ML-r²SCAN with HSE06 band edges gives Nb on Hf's site in HfTiO4 [P2/c] (remark: further charges may be stable) a (0/+) level relative to the valence band maximum of 3.48 eV.
ML-r2SCAN meta-GGA predicts that LaRuGe3 [I4mm] has an electrical resistivity at 300 K of 27.5 uOhm cm.
ML-r2SCAN meta-GGA gives BaZn2(BO3)2 [P2_12_12_1] a static ε_r of 9.8.
ML-HSE06 hybrid DFT predicts that MnRh2Te4 [C2/m] has a predicted band gap of 0.00 eV.
an ML model of a learned potential gives amorphous Al49La47Si4 oxide a specific mass of 4.70 g/cc.
ML-r2SCAN meta-GGA gives Li2CoSi3 [I-42d] a modulus of elasticity in shear of 61 GPa.
ML-r2SCAN meta-GGA gives GdAg2O4 [C2/c] an electron effective mass m* of 1.95 m₀.
ML-r2SCAN meta-GGA predicts that a-Se61Ge22As17 (remark: a learned potential made the glass) has a static relative permittivity of 9.2.
ML-r2SCAN meta-GGA gives CoTc8Ni4P4Ir3 [P4/mmm] a Drude plasma frequency of 3.39 eV.
ML-r²SCAN+rVV10 gives a-SiO2-Na2O-HfO2 (molar ratio 79.1:9.9:11) (remark: a learned potential made the glass) an elastic modulus of 63 GPa.
ML-r2SCAN meta-GGA gives amorphous SiO2/HfO2 with an oxide layer of 75% Nb and 25% Sc (remark: a learned potential made the glass; this method failed a lab check; the HfO2 is largely crystalline) a Vth change of -0.144 V.
ML-r2SCAN meta-GGA predicts that YNbIr2Sb2 [I-42d] has a formation energy per atom of -0.90 eV atom⁻¹.
ML-r2SCAN meta-GGA gives CsNa7Li8Ca8Mg8P16 [Cmm2] a static ε_r of 15.0.
ML-HSE06+SOC predicts that Hg0.625Zn0.3125Mg0.0625Te/Zn0.1875Mg0.8125Se0.25Te0.75 grown on CdTe(001) (remark: this method failed a lab check) has a barrier height for holes going from Hg0.625Zn0.3125Mg0.0625Te to Zn0.1875Mg0.8125Se0.25Te0.75 of 0.81 eV.
ML-r2SCAN meta-GGA predicts that Hf4AlC3 [P6_3/mmc] has a formation energy per atom of -0.96 eV atom⁻¹.
ML-r²SCAN+rVV10 with HSE06 band edges predicts that hexagonal BN (0001) covered by TeO3 (0001) has a barrier height for holes going from TeO3 to BN of -2.48 eV.